# Properties predicted by machine learning for materials that may not exist (not first-principles results)

| crystal | symmetry | functional | predicted E_g^dir [eV] |
|---|---|---|---|
| Ag6Ge4Si4BP13 | I-4 | ML-r2SCAN | 1.0 |